Machine-learning estimates, not calculations

orthorhombic Al2TiO5 (011)/trigonal Tm2O2S (0001) junction; ML-estimated r²SCAN+rVV10; ideal work of separation (W_sep) 1.21 J/m2
tetragonal HfH2 (101)/cubic Rb2O (110) junction; ML-estimated r²SCAN+rVV10 (remark: this method failed a lab check: work of separation); ideal work of separation (W_sep) 1.08 J/m2
P63/mmc AuSn(0001) on I4/mmm Pt2Si(100); ML-estimated r²SCAN+rVV10; ideal work of separation (W_sep) 2.17 J/m2
orthorhombic PdGe (011)/rutile CoF2 (101) junction; ML-estimated r²SCAN+rVV10 (remark: this method failed a lab check: work of separation); ideal work of separation (W_sep) 0.64 J/m2
TiAl (101) coating on Si3N4 (0001) (β-silicon nitride type); ML-estimated r²SCAN+rVV10 (remark: this method failed its lab check); separation work 2.93 J/m2
WC-type MoP (0001)/trigonal GeO2 (10-10) junction; ML-estimated r²SCAN+rVV10 (remark: this method failed a lab check: work of separation); ideal work of separation (W_sep) 3.49 J/m2
P42/mnm GeO2(100) on P21/c NdSe2(100); ML-estimated r²SCAN+rVV10; ideal work of separation (W_sep) 0.76 J/m2
C49 ZrSi2 (001)/cubic ZnS (100) junction; ML-estimated r²SCAN+rVV10 (remark: this method failed a lab check: work of separation); ideal work of separation (W_sep) 1.17 J/m2
Ir (001) coating on B-terminated aluminium diboride-type NbB2 (0001); ML-estimated r²SCAN+rVV10 (remark: this method has passed no lab check, and failed one on pairs that react); separation work 5.16 J/m2
hexagonal Cr2AlC (0001)/NaCl-type HoN (100) junction; ML-estimated r²SCAN+rVV10 (remark: this method failed a lab check: work of separation); ideal work of separation (W_sep) 2.95 J/m2
P63/mmc MnSb(10-10) on R-3 ZnPtF6(12-32); ML-estimated r²SCAN+rVV10 (remark: this method failed a lab check: work of separation); ideal work of separation (W_sep) 1.41 J/m2
L12 ScRh3 (110)/cubic NiAl (110) junction; ML-estimated r²SCAN+rVV10; ideal work of separation (W_sep) 4.22 J/m2
P42/nmc HfO2(100) on R-3 CaPtF6(01-12); ML-estimated r²SCAN+rVV10; ideal work of separation (W_sep) 0.77 J/m2
hexagonal Mg (0001)/cubic TmMg (100) junction; ML-estimated r²SCAN+rVV10; ideal work of separation (W_sep) 1.71 J/m2
orthorhombic IrSi (101)/fcc Rh (100) junction; ML-estimated r²SCAN+rVV10; ideal work of separation (W_sep) 4.55 J/m2
cubic MgAu (110)/β-Mo2N (001) junction; ML-estimated r²SCAN+rVV10; ideal work of separation (W_sep) 2.22 J/m2